Properties predicted by machine learning for materials that may not exist (not calculations).

RbHgBr3 (space group P63/mmc) was studied in ML-r2SCAN+U+rVV10 shifted to the HSE06 gap, where its RI at 589 nm (polarization ⊥ c) equals 2.03.